Surrogate-model predictions

ML-predicted HSE06 predicts that substitutional sulfur on the oxygen sublattice next to an O_i interstitial in bixbyite In2O3 (remark: shallow levels aren't counted) has a +5/+2 thermodynamic level (from VBM) of 0.91 eV. surrogate HSE06 predicts that the 1NN complex of a single Fe interstitial with the Se-on-O substitution in bixbyite Sc2O3 (remark: shallow levels aren't counted) has a transition level above valence band (+1/0) of 4.05 eV.